Rough figures, taken from calculations and perturbed at random

## bixbyite Sc2O3, diffusion of interstitial carbon, q = -2
approximate DFT-HSE06 results
migration barrier (in all three dimensions): 2.08 eV